Output of a DFT surrogate

ML-r2SCAN meta-GGA predicts that SnY2LaN (space group P-62c, #190) has a magnetic moment of 0.137 μ_B/atom.
ML-r²SCAN+rVV10 predicts that CdNaBr6 (space group P-1, #2) has a magnetic moment of 0.000 μ_B/atom.